Machine-learning estimates for possibly hypothetical materials

ML-r2SCAN+rVV10 with HSE06 band edges predicts that hexagonal molybdenum ditelluride (0001) on a rhombohedral rhodium trifluoride (11-20) substrate has a band offset VBM(MoTe2) − VBM(RhF3) of 1.4 eV.

ML-r2SCAN gives SrAl2TeO6 in C2/c, no. 15 a ΔH_f of -2.6 eV/atom.